Surrogate-model predictions

Q: What does surrogate r²SCAN+rVV10 give for Pnma Ni2Si(101) on I4/mmm Ba4As2O(110) (remark: this method failed a lab check: work of separation)?
A: The work of separation is 1.22 J m⁻².